Approximate values from a learned model for materials that may not exist (not simulated directly).

rhombohedral LaMg3Ni8 in R3m, no. 160 by ML-r²SCAN → formation energy from the elements -0.19 eV/atom
Cu2TiO4 in P2221 by ML-r2SCAN+U (remark: without LO-TO splitting) → highest-frequency Γ mode without LO–TO splitting 728 cm^-1